compound	space group	system	functional	remark	result
Pnma PtSi(100) on I222 Ag2BaSnSe4(010)	-	-	ML-r2SCAN+rVV10	this method failed a lab check	work of separation 1.20 J/m²
orthorhombic Ti8Zn9Cu3 intermetallic	Imm2	-	ML-DFT (r2SCAN)	-	rigidity modulus 64 GPa
Ag3PSe4(010)/ceria(111)	-	-	ML-r2SCAN+rVV10 with HSE06 band edges	-	band offset VBM(Ag3PSe4) − VBM(CeO2) 1.93 eV
tin(100)/litharge-structured lead(II) oxide (001)	-	-	ML-r2SCAN+rVV10 with HSE06 band edges	-	n-type Schottky barrier 1.00 eV
Rb3La3PaS8	R-3m	-	ML-r2SCAN+rVV10	-	CBM effective mass 1.06 m0
Ta2Co/zinc telluride (001)	-	-	ML-DFT (r2SCAN)	-	energy per unit interface area 1.10 J/m²
triclinic Sr16BeZn7P16 (strontium beryllium zinc phosphide)	P1	point defect Ga_Be	ML-DD-RSH-CAM	further charges may be stable	transition level ε(0/-1) measured from the VBM 1.45 eV
YBiSe3	P21/m	interstitial Co, in the growth that favours it most	ML-r2SCAN+rVV10 with HSE06 band edges	further charges may be stable	midgap formation energy 0.89 eV